These calculated values have been blurred a little, so none is exact

* monoclinic HfO2, nearest-neighbor pair of an O vacancy and a vacancy on the O site: approximate HSE06 0/-1 transition level relative to the CBM (downward) 0.37 eV
* wurtzite GaN, nearest-neighbour configuration of B on the Ga sublattice and the Al_Ga substitutional defect: approximate HSE06 energy of the +1/0 transition below the conduction band bottom 3.36 eV
* zinc-blende BAs, As vacancy paired with the B vacancy: approximate HSE06 (remark: v_As–v_B(-2) can rearrange into a lower defect; v_As–v_B can rearrange into a lower defect) CBM-referenced depth of ε(-2/-3) -0.04 eV
* bulk 2H-WSe2, first-neighbour pair formed by a single N atom replacing Se and O occupying one Se site: approximate HSE06 0/-1 level below the conduction band minimum 0.72 eV